Estimates from a network trained on simulations for known or invented materials (not first-principles results).

| compound | method | remark | Young's modulus E [GPa] |
|---|---|---|---|
| amorphous Ga41Sn40Cu15Zn4 oxide | ML-r2SCAN+rVV10 | a learned potential made the glass | 120 |
| (P2O5)0.227(SiO2)0.38(TeO2)0.233(PbO)0.16 glass | ML-r2SCAN+rVV10 | a learned potential made the glass | 48.5 |
| a-W15.9Ge9.4Mg4.1O70.6 | ML-r2SCAN+rVV10 | a learned potential made the glass | 42.6 |
| amorphous Ti74Hf26 oxide | ML-r2SCAN+rVV10 | a learned potential made the glass | 131 |
| a-SiB0.367C1.967 (ρ = 1.547 g/cm³) | ML-r2SCAN+rVV10 | a learned potential made the glass | 94 |
| zirconium-nickel-niobium amorphous alloy (53 at.% Zr, 38 at.% Ni and 9 at.% Nb) | ML-r2SCAN meta-GGA | a learned potential made the glass; the modulus is about 15% above a fully relaxed glass's | 80 |
| amorphous Zr55Si28P17 | ML-r2SCAN meta-GGA | a learned potential made the glass; the modulus is about 15% above a fully relaxed glass's | 140 |
| amorphous In45Sn36Al19 oxide | ML-r2SCAN+rVV10 | a learned potential made the glass | 122 |